Machine-learning estimates, not calculations

o-HfO<sub>2</sub> [Pca2<sub>1</sub>], N–La complex (N<sub>i</sub>–La<sub>Hf</sub>) by ML-estimated hybrid DFT (HSE06) → binding energy (positive if they attract) (La_Hf(0) + N_i(+3) → La_Hf–N_i(+3)) 0.91 eV